1. AgGaSe2 [Pna21]: ML-r2SCAN meta-GGA high-frequency relative permittivity 7.59
2. monoclinic Sm₂O₂(O₂) [C2/m, #12], (001) face, from the bulk band edges: ML-HSE06 hybrid DFT (remark: 4f levels left out) ionization energy 6.47 eV
3. orthorhombic K₅TlF₈ [Immm, #71]: ML-r2SCAN+rVV10 bulk elastic modulus 34.8 GPa
4. Hg₀.₁₂₅Cd₀.₈₇₅S₀.₅₆₂₅Te₀.₄₃₇₅/In₀.₀₆₂₅Ga₀.₉₃₇₅As₀.₅Sb₀.₅ heterojunction (substrate: ZnTe(001)): ML-HSE06 with spin–orbit coupling (remark: this method failed a lab check) conduction-band offset (In₀.₀₆₂₅Ga₀.₉₃₇₅As₀.₅Sb₀.₅ minus Hg₀.₁₂₅Cd₀.₈₇₅S₀.₅₆₂₅Te₀.₄₃₇₅) 0.12 eV
5. orthorhombic ErP₅O₁₄ [Pnma, #62], paired P-on-Er and Er-on-P antisites, charge: 0: ML-r2SCAN meta-GGA antisite pair formation energy (nearby sites) 5.24 eV
6. monoclinic Zn₂Sn₂As₃P [C2, #5], missing arsenic atom: ML-DD-RSH-CAM (remark: further charges may be stable) charge-state transition level (0/-) referenced to the VBM 0.74 eV
7. trigonal La₂O₃ [P3̄m1, #164], paired La-on-O and O-on-La antisites, charge: 0: ML-r2SCAN meta-GGA antisite pair formation energy (nearby sites) 8.89 eV
8. CrB₂/SiGe(001) Schottky contact: ML-r2SCAN with HSE06 band edges (remark: this method failed a lab check) n-type SBH 0.71 eV
9. a-Se₃₉As₂₅Sb₂₄Ge₁₂: an ML model of a learned potential mass density 4.92 g/cm³
10. a-SiO₂/a-HfO₂ heterostructure with a ternary oxide interlayer of 50 cation% Ce and 50 cation% Y: ML-r2SCAN meta-GGA (remark: a learned potential made the glass; this method failed a lab check; the HfO2 is largely crystalline) Vt shift -0.450 V
11. rhombohedral Y₃Se₄ [R3m, #160]: ML-r2SCAN meta-GGA predicted energy band gap 0.00 eV
12. HfW₂(100) contact to In₂Si₂O₇(110): ML-r2SCAN+rVV10 with HSE06 band edges (remark: this method failed a lab check) n-type SBH 0.43 eV